At the ML-r²SCAN + spin-orbit coupling level, NaLiBaH4 (#63) shows a conduction spin splitting of 0 meV.
According to ML-r²SCAN + spin-orbit coupling, lutetium pyrogermanate (#227) has a conduction spin splitting of 0 meV.
At the ML-r²SCAN + spin-orbit coupling level, KVF6 (R-3m) shows a conduction spin splitting of 0 meV.
According to ML-r²SCAN + spin-orbit coupling, Sb10H11N3O2 (P-1) has a conduction spin splitting of 0 meV.